{"compound": "Ca2BaO4", "space_group": "P2_1/c", "method": "ML-r2SCAN", "remark": "without LO-TO splitting", "top optical phonon [cm-1]": 770}
{"compound": "CuCaAs2O7", "space_group": "P2_1/c", "method": "ML-r2SCAN", "remark": "without LO-TO splitting", "top optical phonon [cm-1]": 933}